Machine-learning estimates for possibly hypothetical materials (not calculations)

When calcium thallium fluoride (CaTlF5) (No. 14) is calculated with ML-r2SCAN shifted to the HSE06 gap, the onset of direct absorption at 1 per μm is 5.3 eV.